compound	symmetry	method	ħω_p,min [eV]
HfTi₃C₂S₂	P3m1	ML-r²SCAN	2.26
BaPdAg₂In₄	R3̄m	ML-r²SCAN	2.16
C14 W₂Co₃Si	-	ML-r²SCAN	2.65
Cu₆AuZn₅	P2/m	ML-r²SCAN	7.88
Y4AuBiS2	P2/m	ML-r²SCAN	2.49
Pt3AgSn4	P-3m1	ML-r²SCAN	4.24
La₄GaAl	C2/m	ML-r²SCAN	2.68
Sc2Rh	Cmcm	ML-r²SCAN	2.77
Ba₆In₅Sn₆Pd₆	R3̄m	ML-r²SCAN	1.41
Hf₃Au₄Ge₂	Cmcm	ML-r²SCAN	2.25
KAmS₂	R3̄m	ML-r²SCAN+rVV10	0.40
Ge₄NaSb₅	I4/mmm	ML-r²SCAN+rVV10	2.64
Sc₄NiBi	C2/c	ML-r²SCAN	1.33
BV₂Rh	P4₂/mmc	ML-r²SCAN	3.03
CuNiTe₄	C2/c	ML-r²SCAN+rVV10	2.85
Y₃AlFe₃Sn₆Ir₇	P2/m	ML-r²SCAN	1.56
Sc5NbRu4	P4/mmm	ML-r²SCAN	3.79
Sr₂Pd₄SnP₃	P4̄m2	ML-r²SCAN	3.29
In₁₂Zn₅Al₂	C2/m	ML-r²SCAN	5.32
Y₂Ir₅C₂	R3̄m	ML-r²SCAN	2.52
Pt3MgCu4	R-3m	ML-r²SCAN	4.69
BaAg₄Si₂	Cmmm	ML-r²SCAN	5.05
La₄Ru₂Au	R3̄m	ML-r²SCAN	2.76
ThIr₃B₂	P6/mmm	ML-r²SCAN	3.19